Estimates, from a fitted model

# ML-estimated energy gap [eV]; ML-estimated Debye temperature θ_D [K]; ML-estimated thermal conductivity [W/(m K)]; ML-estimated hardness [GPa]
Ag3SbSe3 | 1.61, 116, 0.258, 1.1
Ba0.8Sr0.2O (space group P4/nmm, tetragonal) | 4.08, 297, 1.34, 3.9
BiI0.18Br0.82 | 0.25, 108, 0.59, 0.61
ZnSi0.97Ni0.03As2 | 1.73, 345, 10.4, 9
Si0.01Ni2Ge0.99O4 | 3.70, 586, 10.1, 10
SrZn1.8Cd0.2N2 | 1.56, 454, 4.69, 6.8
Ce3AsS5Br2 | 2.30, 239, 0.91, 2.1
HgGaAsS | 0.96, 234, 2.09, 2.7
Dy3Al0.5Ge0.25Sn0.75S7 | 2.28, 284, 0.87, 4.2
Cs2ZnS2 (space group Pbam) | 4.01, 162, 0.82, 1.1
Ba6Na9Y3Mo4O27 | 3.24, 347, 1.26, 4.3
BaTl2SnSe4 | 1.51, 146, 0.455, 1.2
LiMgP0.82V0.18O4 | 3.95, 674, 3.48, 6.9
NaH2Cl3O9 | 7.92, 297, 1.48, 1.3
K0.5Cs0.5AgC2 | 3.74, 182, 3.04, 2.2
Zn2Si2SbAs3 | 1.54, 326, 6.9, 7.2
Zn0.58Co2.42O4 | 1.71, 525, 8.8, 12
Y1.94Ti0.06S3O12 | 4.69, 376, 3.23, 4.1
PbSe1.5S0.5 | 0.67, 170, 0.79, 1.1
Li2ZnAs0.1S4Ge0.9 (space group Pmn21, orthorhombic) | 3.02, 345, 3.56, 2.9
HgSe0.06S0.94 | 1.23, 150, 0.70, 0.67
Cs0.6Rb0.4Br | 6.86, 136, 0.81, 0.14
W2V2Ba2O11 | 1.81, 331, 2.63, 6.6
WPr3S6I3 (space group P63/m, hexagonal) | 1.77, 204, 0.67, 2.3
Sr1.33Eu0.67SnSe4 | 1.77, 187, 0.76, 1.9
Cu2ZnO3 (space group Pmmn, orthorhombic) | 1.33, 363, 4.84, 4.5
V2YNdO8 | 3.56, 423, 6.7, 6.1
BaInGaGeSe6 (space group R3) | 2.21, 202, 0.55, 3.6
Ti0.1W0.9S2 | 1.72, 262, 39.0, 6.4
Hg7.5As4Cl5.3Br0.7 | 1.85, 141, 0.468, 0.8
Ir0.6432Pt0.0268Se2 | 0.62, 258, 3.21, 4.2
CuLu2O4 | 1.64, 356, 6.1, 9